Approximate values from a learned model for materials that may not exist (not simulated directly).

[ML-HSE06 hybrid DFT] LiBe4P3(105) surface (I4mm, #107), from the bulk band edges: ionization energy = 4.69 eV
[ML-HSE06 hybrid DFT] NaMg4GaRh2F18(10-1) surface (P1, #1), from the bulk band edges: ionization energy = 8.71 eV
[ML-r2SCAN meta-GGA] B2(SO3)2(SO4) (C2/c, #15), (100) surface, from the bulk band edges: ionization energy = 8.38 eV
[ML-r2SCAN+U] NiMnV4O12 (P-1), (010) surface, from the bulk band edges: ionization energy = 6.87 eV